Estimated by a model fitted to DFT

orthorhombic silicon diselenide (100) covered by tetragonal Pt3Ge(101) by surrogate r²SCAN+rVV10 (remark: this method failed a lab check: work of separation) → work of interfacial separation 0.62 J/m^2
Fm-3m Li2S(111) on P-3m1 MgI2(0001) by surrogate r²SCAN+rVV10 → work of interfacial separation 0.24 J/m^2
P3121 BeF2(01-11) on F-43m InSb(110) by surrogate r²SCAN+rVV10 → work of interfacial separation 0.57 J/m^2
Nb(110) on SrO(001) (rock salt structure) by surrogate r²SCAN+rVV10 (remark: this method failed a lab check: a work of adhesion's change between two substrates) → work of separation (WoS) 1.29 J/m^2
Fm-3m PtSn2(111) on Pmmn TaNi3(100) by surrogate r²SCAN+rVV10 → work of interfacial separation 2.46 J/m^2
zinc(0001) coating on Ta-terminated ditantalum boride (001) (CuAl2 type) by surrogate r²SCAN+rVV10 (remark: this method has passed no lab check, and failed one on pairs that react) → work of separation (WoS) 3.12 J/m^2
monoclinic molybdenum dioxide (100) covered by Cu3Au-type NbIr3(111) by surrogate r²SCAN+rVV10 → work of interfacial separation 2.79 J/m^2
Cmc21 Sr2Nb2O7(010) on R-3m KDyS2(10-14) by surrogate r²SCAN+rVV10 → work of interfacial separation 0.83 J/m^2
B2 PrHg(111) covered by orthorhombic YGe3(010) by surrogate r²SCAN+rVV10 → work of interfacial separation 2.39 J/m^2
α-Ti3SiC2(0001) covered by hexagonal Nb3Te4(10-10) by surrogate r²SCAN+rVV10 → work of interfacial separation 2.52 J/m^2
hexagonal SrAs(10-10) covered by body-centered cubic sodium(100) by surrogate r²SCAN+rVV10 (remark: this method failed a lab check: work of separation) → work of interfacial separation 0.74 J/m^2
cubic YPt3(100) covered by cubic scandium trialuminide (111) by surrogate r²SCAN+rVV10 → work of interfacial separation 4.53 J/m^2
titanium dioxide (110) [P42/mnm] covered by trigonal barium zincate (10-10) by surrogate r²SCAN+rVV10 → work of interfacial separation 2.05 J/m^2
cubic TbHg(100) covered by orthorhombic Ta3S2(010) by surrogate r²SCAN+rVV10 → work of interfacial separation 2.33 J/m^2
tetragonal ditantalum boride (211) covered by tetragonal TaRu(111) by surrogate r²SCAN+rVV10 → work of interfacial separation 4.94 J/m^2
Cu3Au-type VIr3(110) covered by hexagonal nickel antimonide (10-10) by surrogate r²SCAN+rVV10 → work of interfacial separation 2.85 J/m^2